Estimates, from a fitted model

Subject: Be3Al2Ge6O18 ML-estimated refractive index n
Hi, the value is 1.69.
ML-estimated index of refraction of BSe at 300 K: 2.75
In the case of Ga₄Tl₂O₉, the room-temperature ML-estimated refractive index is 2.1.
entry: CoI₃ | ML-estimated optical refractive index | 3.07